crystal	space group	functional	remark	result
Ba2SrAcRu2Ta2O12	P42/nnm	ML-r2SCAN	-	largest atomic moment 0.347 μB
HfSiS (001)/triclinic HfZrO4 (001) [baddeleyite (001)] interface	-	ML-r²SCAN+rVV10 with HSE06 band edges	this method failed a lab check	hole barrier 3.82 eV